These calculated values have been blurred a little, so none is exact

{"formula": "polar orthorhombic HfO2", "case": "C occupying one O site and the V_O defect side by side", "xc": "approximate HSE06", "remark": "the host may rearrange around C_O–v_O(+6); C_O–v_O(+6) may not be converged", "E(+6/+3) − E_VBM [eV]": 2.52}